These notes report only estimates from a machine-learned model of what the named methods would give, not calculations or measurements. Some random noise has been added.

If you need the bulk-to-interface transfer energy (dopant energy at the best interface site minus that in the semiconductor) for a single fluorine interstitial at the SiGe(110) face beneath a layer of V5Si3 (relaxed from COD 1539602) (remark: an idealized interface), ML-estimated r2SCAN meta-GGA gives -0.9 eV.
Going by ML-estimated r2SCAN meta-GGA, the dopant segregation energy (positive if the dopant prefers the semiconductor interior to every interface site) for zinc at an interstitial site placed at the Au-on-Si(111) interface (remark: an idealized interface) should be -2.5 eV.
For the segregation energy (final minus initial energy as the dopant leaves the semiconductor interior for the best interface site) of an interstitial zirconium atom sitting between the HfTiO4 film and the Si(001) surface (remark: an idealized interface; a learned potential made the glass), ML-estimated r2SCAN meta-GGA yields -0.42 eV.
Here the dopant segregation energy (best interface site relative to the semiconductor interior, negative if the interface is preferred) for an interface between NiSb (NiAs type) and Si(001) containing tungsten at an interstitial site (remark: an idealized interface) is given by ML-estimated r2SCAN meta-GGA as about -3.09 eV.
For the GdSi2 (ThSi2 type)/Si(001) heterointerface hosting an extra tantalum atom between lattice sites (remark: an idealized interface), we find the ML-estimated r2SCAN meta-GGA segregation energy per dopant atom to be -2.6 eV.
For Zr5Pb3 (relaxed from COD 1522609) on Si(001) with a single tantalum interstitial at the interface (remark: an idealized interface), ML-estimated r2SCAN meta-GGA gives the minimum segregation energy (interface minus semiconductor interior, at the most favourable site) as about -1.96 eV.
Estimated segregation energy (energy change on moving the dopant from inside the semiconductor to its most stable interface site) for interstitial fluorine placed at the Cr3Si-on-Si(001) interface (remark: an idealized interface) (ML-estimated r2SCAN meta-GGA): -1.4 eV.
ML-estimated r2SCAN meta-GGA segregation energy (negative when the best interface site is more stable than a site inside the semiconductor) for substitutional aluminum on the Si site at the buried interface of WGe2-covered Si(001) (remark: an idealized interface): -0.9 eV.
